All values below are estimates from a machine-learned model of what the named method would give, not calculations or measurements. Some random noise has been added.

Estimated total association energy (energy released when the vacancy and all dopants come together, all species neutral) for the vacancy-dopant cluster BiBeV in Si-I (ML-DFT-HSE06): 3.3 eV.
The short answer is that the ML-DFT-HSE06 sequential binding energy (energy with which the preformed neutral cluster holds one further neutral interstitial) for a single nickel interstitial bound to a complex of one vacancy and three Sn on adjoining lattice sites in Si is about 1.7 eV.
If you need the pairing energy for neutral pair from neutral constituents (positive = bound) for an interstitial W atom next to an interstitial Cl atom in diamond-cubic germanium (Fd-3m), ML-DFT-HSE06 gives about 0.0 eV.
Note that the ML-DFT-HSE06 sequential binding energy (energy with which the preformed neutral cluster holds one further neutral interstitial) for the Pd_i defect held at a cluster of four Ge substituted next to a vacancy in Si is 3.5 eV.
Estimated pairing energy (neutral pair from neutral constituents, positive if bound) for the B–La complex (Bᵢ–La_Si) in elemental silicon-I (ML-DFT-HSE06): 3.72 eV.
Result for Sb on Ge's site next to Ta on Ge's site in zinc-blende SiGe (F-43m, an ordered alloy), ML-DFT-HSE06 level, pair binding energy (positive = bound) for neutral pair from neutral constituents: 1.0 eV.
System: a Ru(Si)-Pd(Ge) pair in zinc-blende Si0.5Ge0.5 (No. 216, an ordered alloy); functional: ML-DFT-HSE06; binding energy of the complex for neutral defects (> 0 is attractive): 0.1 eV.
The ML-DFT-HSE06 result for the stepwise interstitial binding energy of the niobium interstitial held at the C3V complex in diamond-cubic Ge (Fd-3m) (remark: all defects neutral) is 5.7 eV.
At the ML-DFT-HSE06 level, the pair binding energy (isolated defects minus complex) for neutral pair from neutral constituents for As incorporated on the Si sublattice complexed with a F interstitial in zinc-blende Si₀.₅Ge₀.₅ (an ordered alloy) is about 1.6 eV.
Our ML-DFT-HSE06 estimate of the E_bind (positive if bound) for neutral defects for the Ga_{Ge}–Au_{Si} pair in zinc-blende Si0.5Ge0.5 (F-43m, alloy in an ordered configuration) is 0.5 eV.
The predicted pair binding energy for neutral pair from neutral constituents (energy released on pairing) for an In atom occupying a Ge lattice site neighboring a Ru atom occupying a Ge lattice site (InGe–RuGe) in zinc-blende Si0.5Ge0.5 (F-43m, #216, ordered alloy phase), using ML-DFT-HSE06, is -0.1 eV.
Next is the S_Ge-Sr_Ge associate in α-germanium, where ML-DFT-HSE06 puts the Eb (positive if bound) for neutral defects at about 3.0 eV.
Evaluating the association energy for neutral defects (positive means attraction) for Li on Ge's site next to Na on Ge's site in diamond-cubic Ge (Fd-3m) with ML-DFT-HSE06 gives about 2.0 eV.
At the ML-DFT-HSE06 level, the interstitial trapping energy for interstitial niobium trapped by the Te3V complex in diamond-cubic germanium (remark: all defects neutral) is 1.28 eV.
The ML-DFT-HSE06 data give the binding energy Eb (neutral pair from neutral constituents, energy released on pairing) for Ga on Ge's site next to interstitial Cu in diamond-cubic Ge (Fd-3m) as 1.33 eV.
Note on a nearest-neighbor W_Si–Li_Ge pair in zinc-blende SiGe (an ordered alloy): binding energy (positive if they attract) (between neutral defects) with ML-DFT-HSE06 is 2.6 eV.
